Approximate values: calculated results with some random noise added.

The table lists the approximate HSE06 hybrid DFT metastable transition level above valence band (-1/-2) for Si on La's site next to Sr on La's site in hexagonal La2O3 (P-3m1) as 4.02 eV.
For Ga for Ge in plane 1 (site 3, with 1 Ti, 2 Ge and 1 Si as neighbours) at a contact of amorphous Ti0.33(Si,Ge)0.67 on Si0.5Ge0.5, sample 2, the segregation energy from the bulk expected from approximate r²SCAN (Ansatz, on VASP's structure, k points: 4) is about -0.04 eV.
The approximate HSE06 hybrid DFT result for the binding energy (positive if they attract) (between neutral defects) of a complex of Al substituting for Ga and F in an interstitial position (Al<sub>Ga</sub>–F<sub>i</sub>) in ZnGaInO<sub>4</sub> (P2/m, monoclinic, an ordered alloy) (remark: Al_Ga–F_i can rearrange into a lower defect; F_i can rearrange into a lower defect) is 0.18 eV.
Modelling the InGaAs<sub>2</sub>–a-Ga<sub>0.7</sub>Ti<sub>0.3</sub>O<sub>1.65</sub> interface (remark: a learned potential made the glass; this method failed its lab check) with approximate r²SCAN with hybrid band edges, one finds that the hole barrier is about 3.39 eV.
At the approximate r2SCAN meta-GGA level, the shift of the band offsets (Si0.5Ge0.5 less Si) for lead occupying Ge or Si lattice sites at the interface of Si<sub>0.5</sub>Ge<sub>0.5</sub> on (111)-oriented silicon (0.65×10¹⁴ per cm²) (remark: the alloy is an ordered stand-in) is 0.0 eV.
